Machine-learning estimates, not calculations

We ran estimated r²SCAN+rVV10 on tetragonal TmOI(001)/cubic BeTe(110) and found that its work of separation is 0.2 J/m². We ran estimated r²SCAN+rVV10 on P-6m2 GaSe(0001) on Cmc21 Rb2Se3(110) and found that its work of separation is 0.2 J/m². We ran estimated r²SCAN+rVV10 on cubic TbHg(100)/hexagonal Nb$_{3}$Te$_{4}$(10$\bar{1}$0) and found that its work of separation is 2.2 J/m². When tetragonal FePt(001)/cubic ErMg(100) is calculated with estimated r²SCAN+rVV10, the work of separation is 3.8 J/m².